A machine-learned model estimated all of the following values to approximate the stated functional; they are not calculations or measurements. Some random noise has been added.

When B at a site normally held by Si at the interface of Si(001) with an overlayer of amorphous Hf2La2O7 (remark: an idealized interface; a learned potential made the glass) is treated with ML-estimated r2SCAN, the interfacial segregation energy is -0.63 eV.
Applied to a single Al interstitial where Li meets SiGe(001) (remark: an idealized interface), ML-estimated r2SCAN gives the solute segregation energy (energy with the dopant at its preferred interface site less that with it in the semiconductor) as -2.12 eV.
The ML-estimated r2SCAN solute segregation energy (energy with the dopant at its preferred interface site less that with it in the semiconductor) for a single Cu interstitial at the plane of contact between amorphous Si0.7Ge0.3O2 and Si(001) (remark: an idealized interface; a learned potential made the glass) is about -0.8 eV.
The interfacial dopant segregation energy for a substitutional Mg atom where Yb (fcc) meets Si(110) (remark: an idealized interface), according to ML-estimated r2SCAN, is -3.3 eV.
If ML-estimated r2SCAN is used for a single B atom replacing Si at the interface between HfGe2 and Si(110) (remark: an idealized interface), the resulting segregation energy per atom (most stable interface position minus a position inside the semiconductor) is -0.7 eV.
ML-estimated r2SCAN predicts the interface segregation energy (lowest-energy interface site minus semiconductor bulk site) for In occupying one Si site placed at the HfN-on-Si(110) interface (remark: an idealized interface) to be -1.5 eV.
As for the Mo_i defect where Mo3Ga meets Si(110) (remark: an idealized interface), the segregation energy per atom (most stable interface position minus a position inside the semiconductor) with ML-estimated r2SCAN comes out at -2.6 eV.
The table lists the ML-estimated r2SCAN energy of segregation (dopant at the optimal interface site minus dopant in the semiconductor) for the Cr_i defect sitting between the Nb3Sn (relaxed from COD 1523423) film and the Si(001) surface (remark: an idealized interface) as -2.7 eV.
Our ML-estimated r2SCAN estimate of the interfacial dopant segregation energy for N at a site normally held by Si at the boundary between Si(001) and a film of LaZn4 (relaxed from COD 2018489) (remark: an idealized interface) is -2.9 eV.
The predicted segregation energy per atom (most stable interface position minus a position inside the semiconductor) for substitutional Ga on the Ge site at the interface between ScSi and Ge(110) (remark: an idealized interface), using ML-estimated r2SCAN, is -0.49 eV.
The short answer is that the ML-estimated r2SCAN segregation energy (best interface site versus semiconductor bulk, negative values favour pile-up) for Nb at an interstitial site in the interfacial region of Lu/SiGe(001) (remark: an idealized interface) is -1.12 eV.
Here the segregation energy per atom (most stable interface position minus a position inside the semiconductor) for the F_i defect at the Ge(110) face beneath a layer of ZrSi (remark: an idealized interface) is given by ML-estimated r2SCAN as -1.50 eV.
In the case of the HfOs/Si(110) interface with an interstitial Au atom (remark: an idealized interface), the interfacial segregation energy from ML-estimated r2SCAN is -2.13 eV.
Based on ML-estimated r2SCAN, the interfacial dopant segregation energy for the Au interstitial at the interface of Co on Ge(110) (remark: an idealized interface) is estimated at about -2.2 eV.
Applied to an interstitial Na atom at the buried interface of TaIr3-covered Si(110) (remark: an idealized interface), ML-estimated r2SCAN gives the bulk-to-interface transfer energy (dopant energy at the best interface site minus that in the semiconductor) as -1.8 eV.
For ZrGe on Ge(001) with an extra Au atom between lattice sites at the interface (remark: an idealized interface), the minimum segregation energy (interface minus semiconductor interior, at the most favourable site) at the ML-estimated r2SCAN level of theory is about -3.0 eV.
For the Mg (hcp)/Si(110) heterointerface hosting the O interstitial (remark: an idealized interface), the segregation energy per atom (most stable interface position minus a position inside the semiconductor) expected from ML-estimated r2SCAN is -1.7 eV.
